crystal  symmetry  system  method  remark  transition level ε(0/−1) measured from the VBM [eV]
Lu2ZrO5  Cmcm  Cl on O's site  ML-r²SCAN with HSE06 band edges  further charges may be stable  5.27
monoclinic tritin tetroxide  P21/c  O-site Cl  ML-HSE  further charges may be stable  2.40
Ag3BiTe3  R-3  Te vacancy  ML-r²SCAN with HSE06 band edges  further charges may be stable  0.72
tetragonal K2Na4Be2O5 (potassium sodium beryllium oxide)  P42/mnm  Be-site Pt  ML-HSE  further charges may be stable  3.20
orthorhombic calcium orthostannate  Imma  O-site N  ML-HSE  further charges may be stable  2.21
kesterite-type Cu2ZnGeTe4  -  Te-site C  ML-r²SCAN+rVV10 with HSE06 band edges  further charges may be stable  0.09
rhombohedral calcium orthoborate  R-3c  Ca-site Li  ML-r²SCAN with HSE06 band edges  further charges may be stable  1.48
orthorhombic TlBaVO4 (thallium barium vanadium oxide)  Pnma  vanadium interstitial  ML-r²SCAN with HSE06 band edges  further charges may be stable  3.61